Predictions of a model fitted to DFT for real and hypothetical materials.

Q: What does ML-r2SCAN meta-GGA give for tetragonal intermetallic Li4CaRu2 in P4/mmm, tetragonal?
A: The shear modulus is 18 GPa.

Task: estimate the ML-r2SCAN meta-GGA result for Ag12Sn4Sb4As5 in C2/m.
Answer: shear modulus 20 GPa

Q: What does ML-r2SCAN+rVV10 give for Pd2HfSi in Fm-3m?
A: The shear modulus is 20 GPa.

Q: What does ML-r2SCAN+rVV10 give for monoclinic cesium thallium tantalum sulfide Cs3TlTa2S8 in Pc, monoclinic?
A: The shear modulus is 7 GPa.